Machine-learning estimates, not calculations

{"formula": "Pnma CoB (110) deposited on P6_3/mmc Re (0001)", "xc": "ML-r2SCAN+rVV10", "ideal work of separation [J/m2]": 4.99}
{"formula": "P6_3/mcm Hf5Si3 (10-10) deposited on P4/nmm BiOF (001)", "xc": "ML-r2SCAN+rVV10", "remark": "this method failed a lab check: work of separation", "ideal work of separation [J/m2]": 2.26}
{"formula": "Zn (0001) on WO3 (001) (monoclinic tungsten trioxide structure)", "xc": "ML-r2SCAN+rVV10", "remark": "this method failed a lab check: a work of adhesion's change between two substrates", "ideal work of separation [J/m2]": 0.59}
{"formula": "P-3m1 Ti2O (0001) deposited on Pn-3m Cu2O (111)", "xc": "ML-r2SCAN+rVV10", "remark": "this method failed a lab check: work of separation", "ideal work of separation [J/m2]": 5.57}
{"formula": "I4_1/amd WB (001) deposited on P4_2/mnm IrO2 (110)", "xc": "ML-r2SCAN+rVV10", "ideal work of separation [J/m2]": 2.83}
{"formula": "P-31m Ta2N (10-10) deposited on I4/mcm Ba3SiO5 (001)", "xc": "ML-r2SCAN+rVV10", "remark": "this method failed a lab check: work of separation", "ideal work of separation [J/m2]": 1.66}
{"formula": "Pm-3m RuAl (110) deposited on I-42m NiSi3P4 (102)", "xc": "ML-r2SCAN+rVV10", "remark": "this method failed a lab check: work of separation", "ideal work of separation [J/m2]": 3.24}
{"formula": "P-6m2 MoP (10-10) deposited on Fm-3m CaSe (100)", "xc": "ML-r2SCAN+rVV10", "remark": "this method failed a lab check: work of separation", "ideal work of separation [J/m2]": 0.67}